non-crystalline 36.4ZrO2–18.8Sc2O3–33.8SiO2–11La2O3 (mol%) was studied in ML-DFT (r2SCAN) (remark: a learned potential made the glass), where its static dielectric constant ε_0 equals 17.
Within ML-DFT (r2SCAN), non-crystalline 83HfO2–17TiO2 (mol%) (remark: a learned potential made the glass) is found to have a static dielectric constant ε_0 of 21.
non-crystalline 45ZrO2–41HfO2–14SiO2 (mol%) was studied in ML-DFT (r2SCAN) (remark: a learned potential made the glass), where its static dielectric constant ε_0 equals 18.
Within ML-DFT (r2SCAN), non-crystalline 62.8ZrO2–28.2Al2O3–9HfO2 (mol%) (remark: a learned potential made the glass) is found to have a static dielectric constant ε_0 of 17.